Compound & Method & Remark & Static dielectric constant \\
\hline
amorphous Se43Si29Ga18Ge10 oxide & ML-r2SCAN & a learned potential made the glass & 6.6 \\